| Formula | Space group | System | Functional | Remark | (+/0) CTL above the VBM [eV] |
|---|---|---|---|---|---|
| KBi₂CuS₄ | #36 | S-site As | ML-hybrid DFT (HSE06) | further charges may be stable | 0.22 |
| Ba₂MgTcB₃WO₁₄ | #4 | Ba-site Pm | ML-DD-RSH-CAM | further charges may be stable; 4f levels left out | 3.78 |
| TiMgSi₃O₉ | #188 | Si-on-Mg antisite | ML-DD-RSH-CAM | further charges may be stable | 5.93 |
| Ag₃NbS₄ | #215 | Nb-site Ru | ML-hybrid DFT (HSE06) | further charges may be stable | 0.27 |